At the ML-r²SCAN+rVV10 level, amorphous 47.3Al2O3–34.5B2O3–18.2ZrO2 (mol%) (remark: a learned potential made the glass) shows a formation energy per atom of -3.01 eV/atom.

At the ML-r²SCAN+rVV10 level, a-Ba19Sb17S37Te27 (remark: a learned potential made the glass) shows a formation energy per atom of -0.65 eV/atom.

At the ML-r²SCAN+rVV10 with HSE06 band edges level, MgSe(100) contacted by Ti3Al(0001) (remark: this method failed a lab check) shows an Ec − EF at the interface of -0.18 eV.

At the ML-HSE06 level, the (100) face of tetragonal Ag2InAlTe4 (space group #82) (from the bulk band edges) shows an ionisation energy of 5.63 eV.

According to an ML model of a dielectric-dependent hybrid + spin-orbit coupling, the junction between K0.5Na0.5Ta0.5Nb0.5O3 and PbSnO3, strained to Sr0.5Pb0.5HfO3 (001) (remark: this method failed a lab check) has a conduction band offset (second layer relative to the first layer) of 0.19 eV.

At the ML-HSE06+D3 level, BaSrZrSnO6 (space group P4/nmm) shows a predicted band-gap energy of 5.69 eV.

At the ML-r2SCAN level, orthorhombic Sr3Gd4Al3Ga2 (space group #65) shows a shear modulus of 26.2 GPa.

According to ML-r²SCAN+rVV10, amorphous 53.6SiO2–19Na2O–27.4SrO (mol%) (remark: a learned potential made the glass) has a gravimetric density of 3.06 g/cm³.